Machine-learning estimates, not calculations

surrogate r2SCAN+rVV10 gives a P3̄m1 PtTe₂(0001)/C2/c SrAl₄O₇(100) stack (remark: this method failed a lab check: work of separation) a work of separation of 0.37 J/m².

surrogate r2SCAN+rVV10 predicts that Fm-3m ScS(100) on Cmcm YSi(010) has a work of separation of 1.47 J/m².